Machine-learning estimates, not calculations

{"formula": "2H-WS2", "sg": "P63/mmc", "case": "Mo on W's site next to Si on W's site", "xc": "estimated HSE", "pairing energy (> 0 is attractive) for Mo(W)× + Si(W)′ → (Mo(W)–Si(W))′ [eV]": -0.13}
{"formula": "theta-Al2O3", "sg": "C2/m", "case": "Li on Al's site next to Se on O's site", "xc": "ML-predicted HSE", "pairing energy (> 0 is attractive) for Fermi energy at the conduction band edge [eV]": 0.49}
{"formula": "baddeleyite-type HfO2", "case": "complex formed by a Ca substitutional on Hf and a Ca substitutional on Hf", "xc": "ML-estimated HSE", "pairing energy (> 0 is attractive) for Ca(Hf)× + Ca(Hf)× + h⁺ → (Ca(Hf)–Ca(Hf))• [eV]": 0.81}
{"formula": "zinc-blende InP", "sg": "F-43m", "case": "complex formed by a missing P atom and a C substitutional on In", "xc": "estimated HSE", "pairing energy (> 0 is attractive) for C(In)• + v(P)• → (C(In)–v(P))•• [eV]": 0.83}